Surrogate-model predictions

Q: What does ML-predicted r²SCAN give for vacancy-mediated Sc diffusion on the Si sublattice in 4H-SiC (neutral)?
A: The migration barrier is 5.05 eV.